{"compound": "bilayer GeAs2Se4", "method": "ML-r2SCAN+rVV10", "remark": "this method failed a lab check", "work of separation [J/m²]": 0.335}
{"compound": "BL V2NiSe6", "method": "ML-r2SCAN+rVV10", "remark": "this method failed a lab check", "work of separation [J/m²]": 0.365}
{"compound": "bilayer CuBiP2Te6 (group 148)", "method": "ML-r2SCAN+rVV10", "remark": "this method failed a lab check", "work of separation [J/m²]": 0.304}
{"compound": "BL CrTeS4", "method": "ML-r2SCAN+rVV10", "remark": "this method failed a lab check", "work of separation [J/m²]": 0.310}
{"compound": "BL NbSe2I2", "method": "ML-r2SCAN+rVV10", "remark": "this method failed a lab check", "work of separation [J/m²]": 0.232}
{"compound": "bilayer NbSe4I", "method": "ML-r2SCAN+rVV10", "remark": "this method failed a lab check", "work of separation [J/m²]": 0.269}
{"compound": "bilayer black phosphorus", "method": "ML-r2SCAN+rVV10", "remark": "this method failed a lab check", "work of separation [J/m²]": 0.374}
{"compound": "BL ZnGa4H2O4(H2O)2", "method": "ML-r2SCAN+rVV10", "remark": "this method failed a lab check", "work of separation [J/m²]": 0.456}
{"compound": "BL NbCl4I", "method": "ML-r2SCAN+rVV10", "remark": "this method failed a lab check", "work of separation [J/m²]": 0.189}
{"compound": "BL Na2Hf(OH)6", "method": "ML-r2SCAN+rVV10", "remark": "this method failed a lab check", "work of separation [J/m²]": 0.456}
{"compound": "bilayer Nb2Te", "method": "ML-r2SCAN+rVV10", "remark": "this method failed a lab check", "work of separation [J/m²]": 0.520}
{"compound": "BL ZnIn2Te4", "method": "ML-r2SCAN+rVV10", "remark": "this method failed a lab check", "work of separation [J/m²]": 0.282}
{"compound": "BL MnAs2S4", "method": "ML-r2SCAN+rVV10", "remark": "this method failed a lab check", "work of separation [J/m²]": 0.299}
{"compound": "bilayer AgCrP2S6", "method": "ML-r2SCAN+rVV10", "remark": "this method failed a lab check", "work of separation [J/m²]": 0.254}
{"compound": "BL Ta2Pd3Te5", "method": "ML-r2SCAN+rVV10", "remark": "this method failed a lab check", "work of separation [J/m²]": 0.355}
{"compound": "bilayer PbF4", "method": "ML-r2SCAN+rVV10", "remark": "this method failed a lab check", "work of separation [J/m²]": 0.437}